# Values estimated by a neural network for materials that may not exist

cubic Xe(111)/hexagonal SrCuAs(0001) / ML-r2SCAN+rVV10 with HSE06 band edges / valence offset (film less substrate) -6.2 eV